Formula & Space group & Theory & Debye characteristic temperature [K] \\
\hline
tetragonal As3SbO9 & I41md & ML-DFT-r2SCAN & 341 \\
rhombohedral Pt4GaSi3 & R3 & ML-DFT-r2SCAN & 277 \\